ML-DFT (r2SCAN) predicts that Pd4Cu8In in Pmm2 has a predicted band gap of 0.00 eV.